{"formula": "a-AlSrON (42.9 at.% Al, 1.8 at.% Sr, 33.7 at.% O and 21.6 at.% N)", "xc": "ML-r2SCAN+rVV10", "remark": "a learned potential made the glass", "mass density [g/cm³]": 3.16}
{"formula": "Pnna SnWO4(010) on Fd-3m Si(100), fit 3", "xc": "ML-r2SCAN+rVV10 with HSE06 band edges", "valence band discontinuity ΔE_v (positive if higher in SnWO4) [eV]": -0.80}
{"formula": "Ga2S4Sb", "sg": "P4/nnc", "xc": "ML-DFT-r2SCAN", "shear modulus of elasticity [GPa]": 20.7}
{"formula": "NaCl(100)/AlN(11-20)", "xc": "ML-r2SCAN+rVV10", "remark": "this method failed a lab check", "work of interfacial separation [J m⁻²]": 0.84}